Machine-learning estimates, not calculations

Q: What does ML-predicted HSE06 give for the Ta_Ga-Mg_Ga complex in wurtzite GaN (P63mc) (remark: shallow levels aren't counted)?
A: The E(0/+) - E_VBM is 2.95 eV.

Q: What does ML-predicted HSE06 give for the Sr_Mo-P_S complex in 2H-MoS2 (remark: shallow levels aren't counted)?
A: The E_CBM - E(0/+) is 1.34 eV.

Q: What does ML-r²SCAN give for diffusion of interstitial As in 4H-SiC (P63mc) (singly negative)?
A: The migration barrier is 1.7 eV.

Q: What does ML-estimated HSE06 give for the N_i-Zr_Al complex in alpha-Al2O3 (R-3c) (remark: shallow levels aren't counted)?
A: The E(+/2+) - E_VBM is 2.15 eV.

Task: estimate the ML-predicted HSE06 result for the H_i-Mo_Ga complex in β-Ga2O3 (C2/m) (remark: shallow levels aren't counted).
Answer: E(3+/4+) - E_VBM 1.08 eV

Task: estimate the ML-predicted HSE06 result for N on P's site next to interstitial Cl in zinc-blende InP (F-43m).
Answer: complex binding energy (energy cost of separating the pair) for N_P^{0} + Cl_i^{+} ⇌ (N_P-Cl_i)^{+} 0.73 eV

Task: estimate the ML-predicted HSE06 result for the V_C-B_C complex in diamond (C) (remark: shallow levels aren't counted).
Answer: E(-/0) - E_VBM 1.56 eV

Q: What does ML-estimated HSE06 give for the F_i-Ba_Zr complex in monoclinic ZrO2 (P21/c)?
A: The complex binding energy (energy cost of separating the pair) for Fermi level at the conduction band minimum is 0.47 eV.